Estimates, from a fitted model

For each compound: ML-estimated band gap energy [electron volts]; ML-estimated thermal conductivity [W m⁻¹ K⁻¹]; ML-estimated bulk modulus [GPa]; ML-estimated θ_D [kelvins]
copper silver rubidium sulfide CuAg0.85Rb0.15S (Cmcm, orthorhombic): 1.14 0.343 53 201
mercury cadmium sulfide HgCdS2: 1.60 2.05 56 179
S6SbSr2Y: 1.80 0.89 52 271
MgAs2Ge: 1.49 8.4 63 296
Li4OsCl6 (R-3c): 2.65 1.02 28.3 250
CdK6Rb2STe4: 2.45 0.69 16.6 153
Sm2Ti2O6.44Te0.56: 1.59 1.76 136 412
cesium nickel vanadium sulfide Cs2NiVS4: 1.19 1.02 19.8 175